Machine-learning estimates, not calculations

[estimated r2SCAN+rVV10] TiAl (101) deposited on ZnGa2O4 (001) (remark: this method failed a lab check: a work of adhesion's change between two substrates): work of separation = 1.7 J/m²
[estimated r2SCAN+rVV10] Pm-3m TiIr3(110) on I-42d CuInS2(110) (remark: this method failed a lab check: work of separation): work of separation = 2.8 J/m²
[estimated r2SCAN+rVV10] tetragonal Ni2B (101) on top of orthorhombic NiSi (111): work of separation = 4 J/m²
[estimated r2SCAN+rVV10] orthorhombic Sr2SnS4 (100) on top of cubic Bi2Sn2O7 (110): work of separation = 0.7 J/m²
[estimated r2SCAN+rVV10] monoclinic HfSe3 (001) on top of hexagonal BN (0001): work of separation = 0.3 J/m²
[estimated r2SCAN+rVV10] P-3m1 TiTe2(0001) on F-43m BN(110) (remark: this method failed a lab check: work of separation): work of separation = 0.3 J/m²
[estimated r2SCAN+rVV10] Pm-3m CuAu3(100) on P42/mnm GeO2(100) (remark: this method failed a lab check: work of separation): work of separation = 0.8 J/m²
[estimated r2SCAN+rVV10] Pnma Ni2Ge(001) on I4/mcm Mo2B(211): work of separation = 4.5 J/m²
[estimated r2SCAN+rVV10] cubic SrTl (110) on top of fcc Au (100): work of separation = 2.3 J/m²
[estimated r2SCAN+rVV10] tetragonal TiAl (110) on top of orthorhombic In4Se3 (100) (remark: this method failed a lab check: work of separation): work of separation = 1.8 J/m²
[estimated r2SCAN+rVV10] C15 YPt2 (111) on top of cubic NaCl (100) (remark: this method failed a lab check: work of separation): work of separation = 0.6 J/m²
[estimated r2SCAN+rVV10] hexagonal perovskite Ba5Nb4O15 (0001) on top of cubic K2SiF6 (111): work of separation = 0.8 J/m²
[estimated r2SCAN+rVV10] rhombohedral Bi2Te2S (0001) on top of tetragonal SnO2 (101): work of separation = 0.4 J/m²
[estimated r2SCAN+rVV10] marcasite-type CuSe2 (001) on top of trigonal HfS2 (0001) (remark: this method failed a lab check: work of separation): work of separation = 0.3 J/m²
[estimated r2SCAN+rVV10] rhombohedral BaSiF6 (11-20) on top of zircon-type ZrSiO4 (110): work of separation = 0.3 J/m²
[estimated r2SCAN+rVV10] δ-NbN (100) on top of cubic Mo3Ga (100): work of separation = 3.1 J/m²